| formula | method | remark | mass density ρm [g/cm³] |
|---|---|---|---|
| amorphous Fe63B27Co10 | ML-r2SCAN meta-GGA | a learned potential made the glass | 7.3 |
| melt-quenched amorphous Hf0.51Y0.49O1.755 | ML-r2SCAN+rVV10 | a learned potential made the glass | 7.4 |
| melt-quenched amorphous SiPOxNy (Si:P = 89:11, O:N = 83:17) | ML-r2SCAN+rVV10 | a learned potential made the glass | 2.4 |
| melt-quenched amorphous Al0.45Zr0.29Hf0.26O1.775 | ML-r2SCAN+rVV10 | a learned potential made the glass | 5.8 |
| amorphous Ga64Ti36 | ML-r2SCAN meta-GGA | a learned potential made the glass | 6.0 |
| amorphous Sn66W20Ga14 oxide | ML-r2SCAN+rVV10 | a learned potential made the glass | 6.4 |
| melt-quenched amorphous Sr0.65In0.35O1.175 | ML-r2SCAN+rVV10 | a learned potential made the glass | 5.2 |
| melt-quenched amorphous Al0.75Sr0.25O1.375 | ML-r2SCAN+rVV10 | a learned potential made the glass | 3.4 |
| melt-quenched amorphous Ga0.51Zr0.49O1.745 | ML-r2SCAN+rVV10 | a learned potential made the glass | 5.3 |
| melt-quenched amorphous Zr0.33Ti0.29Al0.25Si0.13O1.875 | ML-r2SCAN+rVV10 | a learned potential made the glass | 4.1 |
| amorphous Sn44Si23In17Zr16 oxide | ML-r2SCAN+rVV10 | a learned potential made the glass | 5.5 |
| melt-quenched amorphous Ge0.07Sb0.36Te0.26Se0.31 | ML-r2SCAN+rVV10 | a learned potential made the glass | 5.4 |
| amorphous Al71La29 oxide | ML-r2SCAN+rVV10 | a learned potential made the glass | 4.3 |
| amorphous Na46Si44P10 oxide | ML-r2SCAN+rVV10 | a learned potential made the glass | 2.4 |
| amorphous Ti88Ba12 oxide | ML-r2SCAN+rVV10 | a learned potential made the glass | 4.2 |
| a-Ni0.51Mg0.31P0.18 | ML-r2SCAN meta-GGA | a learned potential made the glass | 5.3 |
| amorphous Al80Si16Ca4 oxide | ML-r2SCAN+rVV10 | a learned potential made the glass | 3.0 |
| a-Al0.73Hf0.11P0.16 | ML-r2SCAN meta-GGA | a learned potential made the glass | 4.5 |
| melt-quenched amorphous Zr0.57Si0.13B0.3 | ML-r2SCAN meta-GGA | a learned potential made the glass | 5.8 |
| melt-quenched amorphous Ge0.14Te0.41Se0.45 | ML-r2SCAN+rVV10 | a learned potential made the glass | 4.9 |
| melt-quenched amorphous Al0.95Si0.05O1.525 | ML-r2SCAN+rVV10 | a learned potential made the glass | 3.1 |
| melt-quenched amorphous W0.22Ga0.16Ge0.27Te0.35 | ML-r2SCAN+rVV10 | a learned potential made the glass | 7.5 |
| melt-quenched amorphous LaZrOxNy (La:Zr = 92:8, O:N = 61:39) | ML-r2SCAN+rVV10 | a learned potential made the glass | 6.0 |
| melt-quenched amorphous Hf0.43Al0.32Zr0.16Ti0.09O1.84 | ML-r2SCAN+rVV10 | a learned potential made the glass | 6.7 |
| melt-quenched amorphous Te0.23S0.77 | ML-r2SCAN+rVV10 | a learned potential made the glass | 3.1 |
| a-Ti0.48Zr0.39Y0.13 | ML-r2SCAN meta-GGA | a learned potential made the glass | 5.4 |
| amorphous Hf52Ni48 oxynitride with 5% N | ML-r2SCAN+rVV10 | a learned potential made the glass | 8.4 |
| melt-quenched amorphous Sn0.73In0.17Si0.05Ga0.05O1.89 | ML-r2SCAN+rVV10 | a learned potential made the glass | 6.4 |
| melt-quenched amorphous Ta0.79Ba0.21O2.185 | ML-r2SCAN+rVV10 | a learned potential made the glass | 7.2 |
| melt-quenched amorphous Ag0.38Sb0.06Te0.1S0.46 | ML-r2SCAN+rVV10 | a learned potential made the glass | 5.8 |
| melt-quenched amorphous Y0.91Hf0.09O1.545 | ML-r2SCAN+rVV10 | a learned potential made the glass | 5.5 |
| a-Fe0.72Zr0.07B0.21 | ML-r2SCAN meta-GGA | a learned potential made the glass | 7.2 |